Machine-learning estimates, not calculations

Ta(110) (Im-3m) with a VRh3(100) (Pm-3m) overlayer / ML-r2SCAN+rVV10 / work of separation: 5.9 J/m²
P42/mnm RuO2(110) on P-6m2 ZrTe(11-20) / ML-r2SCAN+rVV10 / work of separation: 3.71 J/m²
CuScO2(11-20) (P63/mmc) with an YZn(100) (Pm-3m) overlayer / ML-r2SCAN+rVV10 (remark: this method failed a lab check: work of separation) / work of separation: 1.95 J/m²
Ti2O(01-11) (P-3m1) with a PtSb(10-10) (P63/mmc) overlayer / ML-r2SCAN+rVV10 / work of separation: 2.38 J/m²